Values estimated by a neural network for possibly hypothetical materials

KNiF3 in Pm-3m, S on F's site, in the growth that favours it most; ML-r2SCAN with HSE06 band edges (remark: further charges may be stable); formation energy at the VBM for charge state -1: 6.44 eV
rhombohedral CdInAsS in R3m, H_i, at the allowed chemical potentials that minimize its formation energy; ML-r2SCAN+rVV10 with HSE06 band edges (remark: further charges may be stable); formation energy at the VBM for charge state -1: 3.04 eV
CdSe in F-43m, interstitial Se, in the growth that favours it most; ML-r2SCAN with HSE06 band edges (remark: further charges may be stable); formation energy at the VBM for charge state -1: 3.82 eV
orthorhombic Bi3RhO6 in Cmc21, F_O, at the allowed chemical potentials that minimize its formation energy; ML-r2SCAN with HSE06 band edges (remark: further charges may be stable); formation energy at the VBM for charge state -1: 2.59 eV
monoclinic dialuminum tritelluride (Al2Te3) in Cc, Al_i, at the allowed chemical potentials that minimize its formation energy; ML-r2SCAN+rVV10 with HSE06 band edges (remark: further charges may be stable); formation energy at the VBM for charge state -1: 4.52 eV
tetragonal La4Si2O7Se3 in I41/amd, Mg_La, at the allowed chemical potentials that minimize its formation energy; ML-r2SCAN with HSE06 band edges (remark: further charges may be stable); formation energy at the VBM for charge state -1: 2.45 eV
YZnPO in R-3m, Zr on Y's site, in the growth that favours it most; ML-r2SCAN with HSE06 band edges (remark: further charges may be stable); formation energy at the VBM for charge state -1: 3.03 eV
monoclinic cobalt diphosphide (CoP2) in P21/c, Ge_P, at the allowed chemical potentials that minimize its formation energy; ML-r2SCAN with HSE06 band edges (remark: further charges may be stable); formation energy at the VBM for charge state -1: 1.09 eV
triclinic Ag2VO2(AsO4) in P-1, Fe_V, at the allowed chemical potentials that minimize its formation energy; ML-r2SCAN with HSE06 band edges (remark: further charges may be stable); formation energy at the VBM for charge state -1: 3.48 eV
orthorhombic Cd4Te3S in Pmn21, F_S, at the allowed chemical potentials that minimize its formation energy; ML-r2SCAN+rVV10 with HSE06 band edges (remark: further charges may be stable); formation energy at the VBM for charge state -1: 2.55 eV
orthorhombic Sb2(SeO3)3 in Pnma, C_i, at the allowed chemical potentials that minimize its formation energy; ML-r2SCAN with HSE06 band edges (remark: further charges may be stable); formation energy at the VBM for charge state -1: 6.80 eV
monoclinic scandium oxide fluoride (ScOF) in P21/c, O_F, at the allowed chemical potentials that minimize its formation energy; ML-r2SCAN with HSE06 band edges (remark: further charges may be stable); formation energy at the VBM for charge state -1: 3.01 eV
cubic copper tantalum telluride (Cu3TaTe4) in P-43m, Br_Te, at the allowed chemical potentials that minimize its formation energy; ML-r2SCAN+rVV10 with HSE06 band edges (remark: further charges may be stable); formation energy at the VBM for charge state -1: 3.54 eV
AlGeP3 in Pnma, P vacancy, in the growth that favours it most; ML-r2SCAN with HSE06 band edges (remark: further charges may be stable); formation energy at the VBM for charge state -1: 2.61 eV
GeAsSe in C2/m, Sn on Se's site, in the growth that favours it most; ML-r2SCAN+rVV10 with HSE06 band edges (remark: further charges may be stable); formation energy at the VBM for charge state -1: 2.38 eV
rhombohedral SrSnF6 in R-3, F_i, at the allowed chemical potentials that minimize its formation energy; ML-r2SCAN with HSE06 band edges (remark: further charges may be stable); formation energy at the VBM for charge state -1: 4.63 eV